Surrogate-model predictions

Formula  Theory  Remark  Result
film of tetragonal Mo₂N(101) on Co2Si-type Ni₂Ge(001)  ML-r2SCAN+rVV10  -  work of separation (WoS) 4.98 J/m2
film of rhombohedral B(112̄0) on tetragonal AlGaAs₂(100) [zincblende (110)]  ML-r2SCAN+rVV10  -  work of separation (WoS) 1.82 J/m2
film of cubic VH₂(111) on antifluorite Na₂O(110)  ML-r2SCAN+rVV10  this method failed a lab check: work of separation  work of separation (WoS) 0.99 J/m2
rock salt-structured HfC(001) with a Pb(001) overlayer  ML-r2SCAN+rVV10  this method has passed no lab check, and failed one on pairs that react  interfacial cleavage energy 1.05 J/m2